- Cu1 H32 Li2 Mn12 O18 in P1: ML-r²SCAN+rVV10 electron effective mass 8.1 m_0
- Ho3O4Cl in Cmcm: ML-r²SCAN+U+rVV10 electron effective mass 0.46 m_0
- Ca4Cr7In9O32 in Pm: ML-r²SCAN+U electron effective mass 7.6 m_0
- BaRa2Tl3Br3O9 in Cmcm: ML-r2SCAN meta-GGA electron effective mass 0.54 m_0
- Si14H15N3Se in P-1: ML-r²SCAN+rVV10 electron effective mass 1.85 m_0
- Cl2 Fe2 Mg1 O8 Pa2 in P-1: ML-r²SCAN+U electron effective mass 30 m_0
- Mg1 Ra1 Se4 Sr2 in P2/m: ML-r²SCAN+rVV10 electron effective mass 0.43 m_0
- Ge4 Mg4 O20 Ti3 Zr1 in P-1: ML-r2SCAN meta-GGA electron effective mass 3.1 m_0